Estimates, from a fitted model

For each compound: ML-estimated E_g [electron-volts]; ML-estimated volume per atom [Å³]
Au₀.₃₃Pb₀.₉Se₀.₆₇S₀.₁: 0.76 26.8
Ta0.5Ti0.41N0.59O1.5: 2.06 11.43
ErAgO₂ (erbium silver oxide): 3.57 15.92
Cu₃Cd₂As₃S₈: 1.79 20.8
GaSb₀.₆As₀.₄: 0.72 25.9
Ba₀.₇₇Hg₀.₂₃Se (barium mercury selenide): 2.19 32.7
YAgO₂ (yttrium silver oxide): 3.69 16.37
In₃AgS₅ (indium silver sulfide): 1.76 22.6
Ba₂As₂O₇: 4.81 16.70
R-3 BaMn₂(SbO₄)₂: 2.47 13.22
Na₂Mo₃Mn₂Si₂O₁₃: 1.79 11.32
Ga₂SbSe₄: 1.74 26.5
Mn₀.₉₇₈Fe₀.₀₁₆Ni₀.₀₀₆C₀.₉₅Al₀.₀₅O₃: 4.20 10.28
C₀.₈₅O₀.₁₅: 2.37 9.88
Y0.035Te0.5PbSe0.315S0.15: 0.39 30.5
CaBrClO₄: 4.26 16.54
FeAs₀.₇Sb₁.₃: 0.06 18.46
LaMo₂BiO₉ (lanthanum molybdenum bismuth oxide): 3.01 14.55
Ba₂SeO: 3.21 28.5
R-3m CsInSn₂S₅.₄O₀.₆: 2.46 27.1
Ag₃B₆ClO₁₀: 3.95 11.10
R-3m SrTa₂P₂O₁₁: 4.00 13.88
VPbO₄ (vanadium lead oxide) (I4₁/amd): 2.57 14.49
Ge₀.₂Te₀.₁₂Pb₀.₈Se₀.₈₈: 0.38 28.5
LuTlO₃ (lutetium thallium oxide): 2.54 13.94
Na₂Si₂CdSe₆: 2.69 26.3
Na₂Be₃(SiSe₄)₂: 3.36 22.6
Ge₀.₉₉Ba₀.₀₁S: 1.63 20.9
LiMg4SbAs2: 1.17 23.3
NaP₀.₀₈As₀.₉₂S₂: 2.34 23.4
CdGaCuSe₃ (cadmium gallium copper selenide): 1.71 23.8
Rb₁₀Zn₄Sn₆Pb₂S₂₁: 2.27 28.3